Machine-learning estimates (not simulated directly).

BL PbTeSe4 was studied in ML-r2SCAN+rVV10 (remark: this method failed a lab check), where its work of separation equals 0.306 J/m².
Within ML-r2SCAN+rVV10, BL FeCl2 (remark: this method failed a lab check) is found to have a work of separation of 0.207 J/m².
Within ML-r2SCAN+rVV10, BL Hf2PNb2 (remark: this method failed a lab check) is found to have a work of separation of 0.421 J/m².
BL NbOsTe4 was studied in ML-r2SCAN+rVV10 (remark: this method failed a lab check), where its work of separation equals 0.374 J/m².
bilayer Zr5P2Te4 was studied in ML-r2SCAN+rVV10 (remark: this method failed a lab check), where its work of separation equals 0.381 J/m².
Within ML-r2SCAN+rVV10, BL VS2Cl2 (remark: this method failed a lab check) is found to have a work of separation of 0.223 J/m².
Within ML-r2SCAN+rVV10, BL Cr2CCl2 (remark: this method failed a lab check) is found to have a work of separation of 0.260 J/m².
Within ML-r2SCAN+rVV10, bilayer NbTe2 (remark: this method failed a lab check) is found to have a work of separation of 0.452 J/m².
bilayer LaOI was studied in ML-r2SCAN+rVV10 (remark: this method failed a lab check), where its work of separation equals 0.257 J/m².
BL CaCl2(H2O)2 was studied in ML-r2SCAN+rVV10 (remark: this method failed a lab check), where its work of separation equals 0.410 J/m².
BL VPS3 was studied in ML-r2SCAN+rVV10 (remark: this method failed a lab check), where its work of separation equals 0.264 J/m².
Within ML-r2SCAN+rVV10, BL Hf2PTe2 (remark: this method failed a lab check) is found to have a work of separation of 0.355 J/m².
bilayer HfNI was studied in ML-r2SCAN+rVV10 (remark: this method failed a lab check), where its work of separation equals 0.277 J/m².
Within ML-r2SCAN+rVV10, BL NbS2I2 (remark: this method failed a lab check) is found to have a work of separation of 0.225 J/m².
Within ML-r2SCAN+rVV10, BL HfTe2 (remark: this method failed a lab check) is found to have a work of separation of 0.310 J/m².
BL SnF4 was studied in ML-r2SCAN+rVV10 (remark: this method failed a lab check), where its work of separation equals 0.472 J/m².
BL TaRuSe4 was studied in ML-r2SCAN+rVV10 (remark: this method failed a lab check), where its work of separation equals 0.360 J/m².
Within ML-r2SCAN+rVV10, bilayer ZrSiTe4 (remark: this method failed a lab check) is found to have a work of separation of 0.338 J/m².
bilayer Ti2AsTe2 was studied in ML-r2SCAN+rVV10 (remark: this method failed a lab check), where its work of separation equals 0.371 J/m².
bilayer TcO3F was studied in ML-r2SCAN+rVV10 (remark: this method failed a lab check), where its work of separation equals 0.277 J/m².
Within ML-r2SCAN+rVV10, BL CrGeS4 (remark: this method failed a lab check) is found to have a work of separation of 0.312 J/m².
BL TaPd2As2 was studied in ML-r2SCAN+rVV10 (remark: this method failed a lab check), where its work of separation equals 0.430 J/m².
BL AlO(OH) was studied in ML-r2SCAN+rVV10 (remark: this method failed a lab check), where its work of separation equals 0.931 J/m².
BL CrSSe3 was studied in ML-r2SCAN+rVV10 (remark: this method failed a lab check), where its work of separation equals 0.304 J/m².
BL PbCr2Te4 was studied in ML-r2SCAN+rVV10 (remark: this method failed a lab check), where its work of separation equals 0.395 J/m².
BL WTe2 was studied in ML-r2SCAN+rVV10 (remark: this method failed a lab check), where its work of separation equals 0.341 J/m².
BL Mn2AsTe2 was studied in ML-r2SCAN+rVV10 (remark: this method failed a lab check), where its work of separation equals 0.414 J/m².
BL CaB2N2H10 was studied in ML-r2SCAN+rVV10 (remark: this method failed a lab check), where its work of separation equals 0.277 J/m².
bilayer NbFeS4 was studied in ML-r2SCAN+rVV10 (remark: this method failed a lab check), where its work of separation equals 0.353 J/m².
Within ML-r2SCAN+rVV10, BL WAg2Se4 (remark: this method failed a lab check) is found to have a work of separation of 0.280 J/m².